# Approximate values from a learned model for real and hypothetical materials

| Formula | Space group | Case | Method | Remark | (−1/0) level relative to the valence band maximum [eV] |
|---|---|---|---|---|---|
| SrMgP3O2N5 | P21/c | C on N's site | ML-DD-RSH-CAM | further charges may be stable | 3.01 |
| ordered Hf0.5Ti0.5O2 | P2/c | vacant Hf site | ML-r2SCAN with HSE06 band edges | further charges may be stable | 1.44 |
| SrCaZnP2 | Cmc21 | Fe on Sr's site | ML-r2SCAN with HSE06 band edges | further charges may be stable | 0.95 |
| Sr2ScGaS5 | Cmc21 | Sc on Ga's site | ML-HSE | further charges may be stable | 2.84 |
| ZrY2CaO6 | R3 | vacant O site | ML-r2SCAN with HSE06 band edges | further charges may be stable | 5.67 |
| LuBO3 | P21/m | Mg replacing Lu | ML-r2SCAN with HSE06 band edges | further charges may be stable | 1.38 |
| Mg2P2Se6 | R-3 | F on Se's site | ML-HSE | further charges may be stable | 0.87 |
| ZrPt2S6 | P21 | Pd replacing Zr | ML-HSE | further charges may be stable | 0.91 |